Surrogate-model predictions

| Formula | Method | Remark | Work of separation [J/m²] |
|---|---|---|---|
| molybdenum(100) [Im-3m]/potassium chloride (100) [Fm-3m] | ML-r2SCAN+rVV10 | this method failed a lab check: work of separation | 0.46 |
| titanium(III) oxide (11-20) [R-3c]/nickel(II) sulfide (11-20) [R3m] | ML-r2SCAN+rVV10 | - | 1.39 |